Formula & Functional & Remark & Result \\
\hline
Zn$_{0.25}$Mg$_{0.75}$S$_{0.5625}$Se$_{0.4375}$/In$_{0.3125}$Al$_{0.6875}$As$_{0.875}$P$_{0.125}$ heterojunction grown on ZnSe(001) & ML-HSE06+SOC & this method failed a lab check & electron barrier from Zn$_{0.25}$Mg$_{0.75}$S$_{0.5625}$Se$_{0.4375}$ into In$_{0.3125}$Al$_{0.6875}$As$_{0.875}$P$_{0.125}$ -0.04 eV \\
Ca on amorphous Al2O3 with 2 O/nm² between them & ML-r²SCAN & a learned potential made the glass; this method failed a lab check & eWF 3.21 eV \\